Calculated results with some random noise added

We ran approximate HSE06 on yttrium on the aluminum site adjacent to hafnium on the aluminum site in α-Al2O3 (No. 167) (remark: some electrons of Hf_Al–Y_Al(-2) may be the host's own; some electrons of Hf_Al(-2) may be the host's own) and found that its binding energy (positive if they attract) (Hf_Al(-2) + Y_Al(0) → Hf_Al–Y_Al(-2)) is 1.33 eV.